Estimates for ideal, clean interfaces

Crystal & Method & Remark & Work of separation [J/m²] \\
\hline
Sr(10-10) [P63/mmc]/BaPd(010) [Cmcm] interface & ML-estimated r²SCAN+rVV10 & - & 0.68 \\
Rh(001) on InTaO4(−111) (wolframite structure) & ML-estimated r²SCAN+rVV10 & this method failed a lab check: a work of adhesion's change between two substrates & 1.64 \\
I4122 CdAs2(110) on I-42d CuAlTe2(110) & ML-estimated r²SCAN+rVV10 & - & 0.62 \\
ScAl3(100) [Pm-3m]/CdTe(100) [F-43m] interface & ML-estimated r²SCAN+rVV10 & this method failed a lab check: work of separation & 0.88 \\